# Machine-learning estimates for known or invented materials

Within ML-DFT-r2SCAN, ScAg on a 6H-SiC(0001) substrate is found to have an energy per unit interface area of 1.15 J m-2.

PdTe on a 3C-SiC(001) substrate was studied in ML-DFT-r2SCAN, where its energy per unit interface area equals 1.16 J m-2.

Within ML-DFT-r2SCAN, TiTe on AlN(000-1) is found to have an energy per unit interface area of 1.35 J m-2.

La on a ZnO(0001) substrate was studied in ML-DFT-r2SCAN, where its energy per unit interface area equals -7.06 J m-2.

TiAl on an InGaAs₂(110) substrate was studied in ML-DFT-r2SCAN, where its energy per unit interface area equals 0.38 J m-2.

RhSi on Ge(111) was studied in ML-DFT-r2SCAN, where its energy per unit interface area equals 0.95 J m-2.

Within ML-DFT-r2SCAN, ZrGe on ZnO(0001) is found to have an energy per unit interface area of -2.84 J m-2.

Within ML-DFT-r2SCAN, YB2 on Si(001), with segregated Er is found to have an energy per unit interface area of 0.55 J m-2.

Within ML-DFT-r2SCAN, Ti₃Cu₄ on an InAlAs₂(110) substrate is found to have an energy per unit interface area of 0.06 J m-2.

Within ML-DFT-r2SCAN, NbB2 on AlGaN2(10-10) is found to have an energy per unit interface area of 1.67 J m-2.

TiAl2 on ZnSe(001) was studied in ML-DFT-r2SCAN, where its energy per unit interface area equals 0.68 J m-2.

Within ML-DFT-r2SCAN, Ca₂N on a CdSe(10-10) substrate is found to have an energy per unit interface area of -2.03 J m-2.